Learned estimates of DFT results for known or invented materials:

formula & symmetry & system & functional & remark & result \\
\hline
In$_{0.1875}$Ga$_{0.8125}$As$_{0.375}$Sb$_{0.625}$/AlAs$_{0.1875}$Sb$_{0.8125}$ on a (001) In$_{0.125}$Al$_{0.875}$Sb substrate & - & - & ML-HSE06+SOC & this method failed a lab check & VBM of In$_{0.1875}$Ga$_{0.8125}$As$_{0.375}$Sb$_{0.625}$ relative to AlAs$_{0.1875}$Sb$_{0.8125}$ 0.41 eV \\
Ag$_{4}$Cu$_{2}$Mn$_{3}$Se$_{12}$Sn$_{3}$ & P2$_{1}$2$_{1}$2$_{1}$ & - & ML-r2SCAN+rVV10 & - & shear modulus G 15.3 GPa \\
C$_{10}$H$_{10}$O$_{12}$Mg$_{2}$ & P2$_{1}$/c & - & ML-hybrid DFT (HSE06) & - & estimated VBM–CBM gap 4.35 eV \\
Al$_{2}$O$_{9}$Sc$_{4}$ & P$\bar{3}$c1 & Al-site vacancy & ML-r2SCAN with HSE06 band edges & further charges may be stable & (+/0) defect level above the top of the valence band 1.19 eV \\